Within ML-r2SCAN+rVV10 shifted to the HSE06 gap, C4H6LiN3O6 (space group P-1) is found to have a direct absorption onset at α = 1 μm⁻¹ of 5.2 eV. RaSr(SeO3)2 (space group R-3) was studied in ML-DFT-r2SCAN, where its estimated band gap volume deformation potential equals 1.1 eV.